Machine-learning estimates, not calculations

crystal & theory & remark & interface separation energy [J/m²] \\
\hline
Sc$_2$C(0001) on MgGeP$_2$(100) & ML-estimated r²SCAN+rVV10 & this method failed a lab check: work of separation & 2.63 \\
LuN(100) on Zn$_3$Mo$_2$O$_9$(001) & ML-estimated r²SCAN+rVV10 & - & 1.54 \\
HoMg(100) on Sr$_3$SnO(110) & ML-estimated r²SCAN+rVV10 & - & 1 \\
Ibam Ba2ZnAs2(010) on P-3m1 MgAl2C2(10-11) & ML-estimated r²SCAN+rVV10 & - & 0.67 \\